Neural-network predictions for materials that may not exist.

crystal; symmetry; system; method; result
monoclinic AgInW₂O₈ (silver indium tungsten oxide); P2/c; -; ML-HSE06; RI 2.1
orthorhombic Ba₂TbCu₂GaO₇; Ima2; -; ML-r2SCAN shifted to the HSE06 gap; ideal solar cell efficiency η (thickness L = 0.5 μm, direct absorption) 3 %
hexagonal V₄CuC₃ (vanadium copper carbide); P6₃/mmc; neutral Cu vacancy; ML-r²SCAN; total magnetic moment difference (cell with one vacancy minus perfect cell) 0.00 Bohr magnetons
orthorhombic Ba₃Zr₁₀Cu₃Ir intermetallic; Imm2; -; ML-r²SCAN; bulk modulus of elasticity 62 GPa
cubic Y₄Cd₂C (yttrium cadmium carbide); Fd-3m; -; ML-r²SCAN; ε2^inter(1.5 eV) 19
orthorhombic CuF₂ (copper fluoride); Pbca; -; ML-HSE06; RI 1.60
rhombohedral Sc₄Cu₉Ga₅ intermetallic; R-3m; -; ML-r²SCAN; reflectance (λ = 650 nm) 59 %
Ca2AuCoN2; P42/mnm; -; ML-PBEsol; absolute DOS spin polarization at EF 0 %